# Learned estimates of DFT results for known or invented materials

1. glassy Hf0.87Al0.13OxNy (N/(N+O) = 0.11): ML-r²SCAN with HSE06's shift (remark: a learned potential made the glass; this method failed a lab check) predicted Tauc gap energy E_T 4.38 eV
2. amorphous Ge68Ba28Ti4 oxide: ML-r²SCAN with HSE06's shift (remark: a learned potential made the glass; this method failed a lab check) predicted Tauc gap energy E_T 4.53 eV
3. glassy WO3/In2O3-doped SnO2 (14 mol% WO3 and 7.5 mol% In2O3): ML-r²SCAN with HSE06's shift (remark: a learned potential made the glass; this method failed a lab check) predicted Tauc gap energy E_T 2.95 eV
4. glassy SrO-SiO2-TiO2 (39 mol% SiO2 and 7 mol% TiO2, balance SrO): ML-r²SCAN with HSE06's shift (remark: a learned potential made the glass; this method failed a lab check) predicted Tauc gap energy E_T 4.94 eV
5. glassy As10Sb39Se51: ML-r²SCAN with HSE06's shift (remark: a learned potential made the glass; this method failed a lab check) predicted Tauc gap energy E_T 1.11 eV
6. glassy SiO2-B2O3-Al2O3 (20 mol% B2O3 and 13.3 mol% Al2O3, balance SiO2): ML-r²SCAN with HSE06's shift (remark: a learned potential made the glass; this method failed a lab check) predicted Tauc gap energy E_T 7.30 eV
7. amorphous Ta49N46Bi5 oxide: ML-r²SCAN with HSE06's shift (remark: a learned potential made the glass; this method failed a lab check) predicted Tauc gap energy E_T 4.11 eV
8. amorphous Mo51Si49 oxide: ML-r²SCAN with HSE06's shift (remark: a learned potential made the glass; this method failed a lab check) predicted Tauc gap energy E_T 4.20 eV
9. amorphous Sc45Hf33Y22 oxide: ML-r²SCAN with HSE06's shift (remark: a learned potential made the glass; this method failed a lab check) predicted Tauc gap energy E_T 5.43 eV
10. glassy SiO2-TiO2-B2O3-Al2O3 (21.2 mol% TiO2, 9.5 mol% B2O3 and 2.2 mol% Al2O3, balance SiO2): ML-r²SCAN with HSE06's shift (remark: a learned potential made the glass; this method failed a lab check) predicted Tauc gap energy E_T 4.88 eV
11. glassy Ge24Se71Sn5: ML-r²SCAN with HSE06's shift (remark: a learned potential made the glass; this method failed a lab check) predicted Tauc gap energy E_T 1.57 eV
12. glassy Si0.83La0.17OxNy (N/(N+O) = 0.55): ML-r²SCAN with HSE06's shift (remark: a learned potential made the glass; this method failed a lab check) predicted Tauc gap energy E_T 4.72 eV
13. amorphous Ge50In14S22Te14: ML-r²SCAN with HSE06's shift (remark: a learned potential made the glass; this method failed a lab check) predicted Tauc gap energy E_T 0.40 eV
14. glassy SiO2-Li2O-B2O3-SrO (15.3 mol% Li2O, 12.7 mol% SrO and 12.1 mol% B2O3, balance SiO2): ML-r²SCAN with HSE06's shift (remark: a learned potential made the glass; this method failed a lab check) predicted Tauc gap energy E_T 6.76 eV
15. glassy Ge0.95Si0.05O2: ML-r²SCAN with HSE06's shift (remark: a learned potential made the glass; this method failed a lab check) predicted Tauc gap energy E_T 4.96 eV
16. glassy As9Se78Zr13: ML-r²SCAN with HSE06's shift (remark: a learned potential made the glass; this method failed a lab check) predicted Tauc gap energy E_T 1.48 eV
17. glassy SiO2-CaO-B2O3-P2O5 (37.5 mol% CaO, 6.8 mol% B2O3 and 6.8 mol% P2O5, balance SiO2): ML-r²SCAN with HSE06's shift (remark: a learned potential made the glass; this method failed a lab check) predicted Tauc gap energy E_T 6.87 eV
18. glassy ZrO2-TiO2-La2O3 (41.1 mol% TiO2 and 11.1 mol% La2O3, balance ZrO2): ML-r²SCAN with HSE06's shift (remark: a learned potential made the glass; this method failed a lab check) predicted Tauc gap energy E_T 4.43 eV
19. amorphous Si64B26Al10 oxynitride with 46% N: ML-r²SCAN with HSE06's shift (remark: a learned potential made the glass; this method failed a lab check) predicted Tauc gap energy E_T 5.19 eV
20. amorphous Ti49Si45Ca6 oxide: ML-r²SCAN with HSE06's shift (remark: a learned potential made the glass; this method failed a lab check) predicted Tauc gap energy E_T 4.45 eV
21. glassy TiO2-Lu2O3-Y2O3 (29.9 mol% Lu2O3 and 9 mol% Y2O3, balance TiO2): ML-r²SCAN with HSE06's shift (remark: a learned potential made the glass; this method failed a lab check) predicted Tauc gap energy E_T 4.37 eV
22. amorphous Si61B22S17 oxide: ML-r²SCAN with HSE06's shift (remark: a learned potential made the glass; this method failed a lab check) predicted Tauc gap energy E_T 7.79 eV
23. amorphous Zr48Hf37Ta15 oxide: ML-r²SCAN with HSE06's shift (remark: a learned potential made the glass; this method failed a lab check) predicted Tauc gap energy E_T 4.97 eV
24. glassy La0.47B0.32Al0.21OxNy (N/(N+O) = 0.13): ML-r²SCAN with HSE06's shift (remark: a learned potential made the glass; this method failed a lab check) predicted Tauc gap energy E_T 4.69 eV